amorphous (Al2O3)0.544(TiO2)0.4(La2O3)0.056
functional: ML-r²SCAN
remark: a learned potential made the glass
zero-frequency dielectric constant: 13.8

amorphous Si0.88Mg0.12O1.253N0.418
functional: ML-r²SCAN
remark: a learned potential made the glass
zero-frequency dielectric constant: 5.66